Surrogate-model predictions

Q: What does ML-HSE06 give for P on Si's site next to interstitial Fe in diamond cubic Si [Fd-3m] (remark: shallow levels aren't counted)?
A: The (+/0) donor level above the valence band is 1.12 eV.

Q: What does ML-r2SCAN give for diffusion of interstitial tungsten in Ga2O3 [C2/m] (β-phase, q = +4)?
A: The migration barrier is 1.37 eV.

Q: What does ML-estimated HSE06 give for a substitutional beryllium impurity adjacent to vanadium at an interstitial site in cubic diamond (C) (remark: shallow levels aren't counted)?
A: The (0/−) acceptor level above the valence band is 3.32 eV.

Task: estimate the surrogate HSE06 result for a carbon-for-oxygen substitution adjacent to a sulfur-for-oxygen substitution (C_O–S_O) in bixbyite In2O3 [Ia-3] (remark: shallow levels aren't counted).
Answer: (4+/2+) transition level above the valence band 1.99 eV

Task: estimate the ML-estimated r2SCAN result for Se migration by the vacancy mechanism in GeO2 [P42/mnm] (rutile, on O's site, paired with a vacancy of O, charge 0).
Answer: migration barrier 3.72 eV

Q: What does ML-estimated HSE06 give for a tantalum-for-yttrium substitution adjacent to lithium at an interstitial site (Ta_Y–Li_i) in cubic Y2O3 [Ia-3]?
A: The binding energy E_b for neutral pair from neutral constituents (isolated defects minus complex) is 0.61 eV.

Task: estimate the ML-predicted HSE06 result for interstitial N next to interstitial O in monoclinic ZrO2 [P21/c] (remark: shallow levels aren't counted).
Answer: (2+/+) double donor level above the valence band 1.63 eV

Q: What does ML-estimated HSE06 give for Ga on Al's site next to interstitial O in wurtzite AlN [P63mc]?
A: The binding energy E_b for Fermi level at the valence band maximum (isolated defects minus complex) is 0 eV.

Q: What does ML-estimated HSE06 give for an arsenic-for-carbon substitution adjacent to a beryllium-for-carbon substitution (As_C–Be_C) in 3C-SiC?
A: The binding energy E_b for As_C^+ + Be_C^+ → (As_C-Be_C)^2+ (isolated defects minus complex) is 0.22 eV.

Task: estimate the ML-predicted HSE06 result for a tantalum-for-aluminum substitution adjacent to copper at an interstitial site (Ta_Al–Cu_i) in α-Al2O3 (remark: shallow levels aren't counted).
Answer: (2−/3−) triple acceptor level above the valence band 7.82 eV

Q: What does ML-predicted HSE06 give for copper at an interstitial site adjacent to hydrogen at an interstitial site (Cu_i–H_i) in monoclinic HfO2 (remark: shallow levels aren't counted)?
A: The (3+/2+) triple donor level above the valence band is 2.06 eV.

Task: estimate the ML-estimated HSE06 result for Al on Mo's site next to interstitial F in 2H-MoS2 [P63/mmc] (remark: shallow levels aren't counted).
Answer: (2−/3−) triple acceptor level above the valence band 1.07 eV

Task: estimate the ML-estimated HSE06 result for carbon at an interstitial site adjacent to hydrogen at an interstitial site (C_i–H_i) in anatase TiO2 [I41/amd] (remark: shallow levels aren't counted).
Answer: (5+/3+) transition level above the valence band 2.78 eV

Q: What does surrogate HSE06 give for a calcium-for-hafnium substitution adjacent to a calcium-for-zirconium substitution (Ca_Hf–Ca_Zr) in ordered Hf0.5Zr0.5O2 [Pc] (ordered alloy phase)?
A: The binding energy E_b for Ca_Hf^0 + Ca_Zr^0 + h⁺ → (Ca_Hf-Ca_Zr)^+ (isolated defects minus complex) is 1.03 eV.

Q: What does ML-estimated HSE06 give for a substitutional phosphorus impurity adjacent to lithium at an interstitial site (P_Ge–Li_i) in Ge?
A: The binding energy E_b for Fermi level in the middle of the gap (isolated defects minus complex) is -0.38 eV.

Q: What does ML-predicted HSE06 give for a tantalum-for-gallium substitution adjacent to a tantalum-for-gallium substitution (Ta_Ga–Ta_Ga) in GaN?
A: The binding energy E_b for Ta_Ga^0 + Ta_Ga^0 → (Ta_Ga-Ta_Ga)^0 (isolated defects minus complex) is 0.97 eV.

Q: What does ML-predicted HSE06 give for diffusion of interstitial nickel in SrTiO3 [I4/mcm] (tetragonal, q = 0)?
A: The migration barrier is 1.33 eV.

Q: What does surrogate HSE06 give for a boron-for-silicon substitution adjacent to a magnesium-for-silicon substitution (B_Si–Mg_Si) in HfSiO4 [I41/amd]?
A: The binding energy E_b for Fermi level at the conduction band minimum (isolated defects minus complex) is -0.52 eV.

Task: estimate the estimated HSE06 result for an aluminum-for-indium substitution adjacent to manganese at an interstitial site (Al_In–Mn_i) in InGaZnO4 [P2/m] (ordered alloy phase).
Answer: binding energy E_b for Al_In^0 + Mn_i^3+ → (Al_In-Mn_i)^3+ (isolated defects minus complex) 0.61 eV

Task: estimate the ML-predicted HSE06 result for F on Te's site next to Mo on Zn's site in ZnTe [F-43m].
Answer: binding energy E_b for Fermi level at the valence band maximum (isolated defects minus complex) 0 eV

Task: estimate the ML-estimated HSE06 result for an indium-for-tin substitution adjacent to a phosphorus-for-oxygen substitution (In_Sn–P_O) in α-SnO.
Answer: binding energy E_b for Fermi level in the middle of the gap (isolated defects minus complex) -0.12 eV

Task: estimate the ML-predicted HSE06 result for a chlorine-for-oxygen substitution adjacent to iron at an interstitial site (Cl_O–Fe_i) in A-La2O3 (remark: shallow levels aren't counted).
Answer: (−/2−) double acceptor level above the valence band 5.21 eV

Task: estimate the ML-estimated HSE06 result for a boron-for-silicon substitution adjacent to chromium at an interstitial site (B_Si–Cr_i) in zinc-blende Si0.5Ge0.5 [F-43m] (ordered alloy phase) (remark: shallow levels aren't counted).
Answer: (+/0) donor level above the valence band 0.42 eV

Task: estimate the ML-HSE06 result for a lanthanum-for-zinc substitution adjacent to a silicon-for-oxygen substitution (La_Zn–Si_O) in ZnO (remark: shallow levels aren't counted).
Answer: (5+/3+) transition level above the valence band 0.17 eV

Task: estimate the estimated HSE06 result for Ga on Mg's site next to Sc on Mg's site in MgO [Fm-3m] (remark: shallow levels aren't counted).
Answer: (2+/0) transition level above the valence band 5.14 eV

Task: estimate the ML-HSE06 result for Li on Zr's site next to Sn on Zr's site in ZrSiO4 [I41/amd].
Answer: binding energy E_b for Li_Zr^+ + Sn_Zr^+ → (Li_Zr-Sn_Zr)^2+ (isolated defects minus complex) 0 eV

Q: What does ML-estimated r2SCAN give for diffusion of interstitial antimony in Sc2O3 [Ia-3] (bixbyite, q = -1)?
A: The migration barrier is 1.12 eV.

Task: estimate the ML-estimated r2SCAN result for diffusion of interstitial beryllium in BN [P63/mmc] (hexagonal, q = 0).
Answer: migration barrier 0.27 eV

Task: estimate the surrogate HSE06 result for diffusion of interstitial zirconium in GaSb (q = 0).
Answer: migration barrier 1.41 eV

Q: What does ML-predicted r2SCAN give for diffusion of interstitial boron in YF3 [Pnma] (orthorhombic, q = +3)?
A: The migration barrier is 1.23 eV.

Q: What does surrogate HSE06 give for antisite arsenic on the gallium sublattice adjacent to a sodium-for-gallium substitution (As_Ga–Na_Ga) in GaAs?
A: The binding energy E_b for Fermi level at the valence band maximum (isolated defects minus complex) is 0.91 eV.